Note: every value here is a machine-learned estimate of the named method's result; none was calculated or measured. Some random noise has been added.

Our ML-estimated HSE06 estimate of the binding energy (isolated defects minus complex) for neutral defects for Bi_Cd-Mo_i in zinc-blende cadmium telluride is 1.4 eV.
For reference, the ML-estimated HSE06 Eb (positive = bound) for neutral pair from neutral constituents for the V_O-N_O associate in cubic scandium sesquioxide is 2.7 eV.
Next is a vacancy of Mg next to Cu on Mg's site in MgO (Fm-3m), where ML-estimated HSE06 puts the binding energy (positive if they attract) (between neutral defects) at -0.08 eV.
[ML-estimated HSE06] The E$_b$ for neutral defects (positive = bound) for the vacancy-Ta pair ($\mathrm{Va_{Cu}}$–$\mathrm{Ta_{i}}$) in Cu$_2$O (Pn-3m, No. 224) is 2.2 eV.
The ML-estimated HSE06 defect-pair binding energy (all species neutral, positive for attraction) for the C adatom paired with the Pt-on-Te substitution at nearest-neighbour distance in monolayer molybdenum ditelluride is 1.65 eV.
ML-estimated HSE06 binding energy Eb for neutral pair from neutral constituents (positive if bound) for a pair made of an As atom occupying a P lattice site and a Ni interstitial in In1 P1: 0.4 eV.
